Properties predicted by machine learning for known or invented materials (not calculations)

[ML-r2SCAN+rVV10] orthorhombic UP2S6 (space group No. 62), T = 300 K: anharmonic phonon line width in % of frequency (heat-capacity-weighted average) = 2.1
[ML-r2SCAN] orthorhombic P2Ag3Co (space group No. 69): R at λ = 550 nm = 47 %
[ML-r2SCAN] monoclinic Sr3Au7Si4 (space group No. 12): R at λ = 550 nm = 52 %
[ML-r2SCAN+U+rVV10 and HSE06] cubic Se3H3MnNaO6 (space group No. 198): k²_max (thickness-shear mode) = 1 %
[ML-HSE06] Bi4(As2Se6)3 (space group P-1), (001) surface, from the bulk band edges: conduction band minimum below the vacuum level = 4.2 eV
[ML-r2SCAN] tetragonal Ta5Ti2Cr4FePd4 (space group No. 123): C12 = 138 GPa
[ML-r2SCAN] hexagonal Pd2Ta9S6 (space group No. 189): bulk modulus −V(∂P/∂V) = 139 GPa
[ML-r2SCAN] NbCaP (space group Pnma): absorptance averaged over the solar spectrum in the opaque limit = 54 %
[ML-r2SCAN] Rb2Pb(SeO4)2 (space group R-3m), at 300 K: phonon thermal conductivity κ_ph in grains of size 100 nm = 0.7 W/(m·K)
[ML-r2SCAN] orthorhombic CaMg5Cu2 (space group No. 71): Young's modulus of elasticity = 53 GPa
[ML-r2SCAN] orthorhombic Ni3Zn2N (space group No. 65): resistivity scaling figure of merit ρλ for the best axis = 10 ×10⁻¹⁶ Ω m²
[ML-r2SCAN] tetragonal MgAg3Al (space group No. 123): R at λ = 550 nm = 68 %